Surrogate-model predictions

Q: What does ML-predicted HSE06 give for migration of interstitial He in ZrO2 in P42/nmc (tetragonal, charge 0)?
A: The migration enthalpy is 1.28 eV.

Q: What does surrogate r2SCAN give for Se migration by the interstitial mechanism in C in Fd-3m (diamond-cubic, charge 0)?
A: The kinetic barrier to long-range diffusion is 5.32 eV.